Machine-learning estimates, not calculations

ML-predicted r2SCAN+rVV10 run on MgRh₂O₄(110) [Fd-3m]/Ba₂CaWO₆(112) [I4/m] finished: interface separation energy = 3.28 J/m²
ML-predicted r2SCAN+rVV10 run on PbBr₂(001) [Pnma]/ThO₂(111) [Fm-3m] finished: interface separation energy = 0.36 J/m²
ML-predicted r2SCAN+rVV10 run on Fe₃Al(111) [Fm-3m]/La₂O₃(0001) [P-3m1] (remark: this method failed a lab check: work of separation) finished: interface separation energy = 2.41 J/m²
ML-predicted r2SCAN+rVV10 run on Fm-3m GdSb(100) on I213 Hg3S2Cl2(100) (remark: this method failed a lab check: work of separation) finished: interface separation energy = 1.43 J/m²
ML-predicted r2SCAN+rVV10 run on PbZrO₃(001) [Pbam]/VFeSb(100) [F-43m] finished: interface separation energy = 1.69 J/m²
ML-predicted r2SCAN+rVV10 run on TiSi₂(111) [Fddd]/V₃Ge(100) [Pm-3n] finished: interface separation energy = 3.88 J/m²
ML-predicted r2SCAN+rVV10 run on Ti₂AlC(0001) [P6₃/mmc]/Ga(001) [Cmce] finished: interface separation energy = 3.71 J/m²
ML-predicted r2SCAN+rVV10 run on MoN(10-10) [P6₃mc]/BaH₂(100) [Pnma] (remark: this method failed a lab check: work of separation) finished: interface separation energy = 2 J/m²
ML-predicted r2SCAN+rVV10 run on WN(0001) [P-6m2]/MnTe(10-12) [P6₃/mmc] (remark: this method failed a lab check: work of separation) finished: interface separation energy = 2.3 J/m²
ML-predicted r2SCAN+rVV10 run on MoB₂(10-14) [R-3m]/Ag₃Sn(100) [Pmmn] finished: interface separation energy = 2.18 J/m²
ML-predicted r2SCAN+rVV10 run on SrHg(100) [Pm-3m]/SrN₂O₆(100) [Pa-3] (remark: this method failed a lab check: work of separation) finished: interface separation energy = 3.18 J/m²
ML-predicted r2SCAN+rVV10 run on Cmcm SrSn(001) on P-6m2 WN(0001) finished: interface separation energy = 2.72 J/m²